ML estimates for materials that may not exist.

| Compound | Symmetry | System | Theory | Remark | Trap level E_t − E_v (0/1-) [eV] |
|---|---|---|---|---|---|
| Ca₂BiVO₆ | Cmc2₁, orthorhombic | Au_{V} defect | ML-r²SCAN with HSE06 band edges | further charges may be stable | 1.66 |
| BaSi₂O₂N₂ | Pbcn, orthorhombic | Sb_{N} defect | ML-DD-RSH-CAM | further charges may be stable | 4.91 |